{"formula": "Ca₂NiO₃Cl", "sg": "I4/mmm", "xc": "ML-r2SCAN+U+rVV10", "R at the reflectance dip [%]": 7.1}